# Learned estimates of DFT results for known or invented materials

compound	space group	method	shear elastic modulus [GPa]
K$_2$NiPd$_2$O$_6$	#12	ML-r2SCAN+U+rVV10	46.7
Y$_3$Ge$_2$	#127	ML-r2SCAN meta-GGA	50
Zr$_3$FeIr$_2$Si$_2$Ag	#139	ML-r2SCAN meta-GGA	83
LaYZr$_4$InIr	#63	ML-r2SCAN meta-GGA	35.5
Hf5InNi5Pb	C2	ML-r2SCAN meta-GGA	62
Mo$_3$AlGe$_3$Si$_2$	#1	ML-r2SCAN meta-GGA	138
Cs$_2$Ba$_2$OSe$_2$	#139	ML-r2SCAN meta-GGA	12.1
Cs5GeO3(NH)(NH2)	Pc	ML-r2SCAN meta-GGA	8.4
ZrZn$_6$Ge$_7$Ir$_3$Pt$_7$Rh$_3$	#115	ML-r2SCAN meta-GGA	58
Co$_3$Ti$_4$Fe$_{16}$In	#215	ML-r2SCAN meta-GGA	81
scheelite calcium tungstate	-	ML-r2SCAN meta-GGA	39.7
TaTiSi$_3$Mo$_3$N$_8$	#1	ML-r2SCAN meta-GGA	104